intermetallic V₆NiSn₄Pt₆ (space group #162) by ML-r²SCAN → plasma energy 1.80 eV
Ba₂SrLaSi₂P₂Pd₄ (space group #38) by ML-r2SCAN+rVV10 → plasma energy 2.85 eV
SmHf₂Ni₁₆Sn₄Sb₄ (space group #76) by ML-r²SCAN → plasma energy 2.17 eV
intermetallic Y₂Mn₁₀Fe₂Sn₃ (space group #71) by ML-r²SCAN → plasma energy 1.65 eV
intermetallic Rh₂PtCu (space group #119) by ML-r²SCAN → plasma energy 4.50 eV
titanium chromium carbide Ti₇CrC₈ (space group #225) by ML-r²SCAN → plasma energy 3.40 eV
intermetallic La₂CoAgGa (space group #11) by ML-r²SCAN → plasma energy 2.31 eV
intermetallic YSc₂Cu (space group #63) by ML-r²SCAN → plasma energy 2.11 eV
iron palladium telluride FePd₂Te₆ (space group #12) by ML-r2SCAN+rVV10 → plasma energy 2.94 eV
titanium indium germanide Ti₆InGe (space group #187) by ML-r²SCAN → plasma energy 2.02 eV
intermetallic Mg₉Fe₂Ir₄Pd₃ (space group #174) by ML-r²SCAN → plasma energy 3.01 eV
intermetallic RuAu₂ (space group #59) by ML-r2SCAN, from the Fermi surface → mean intraband plasma frequency 4.42 eV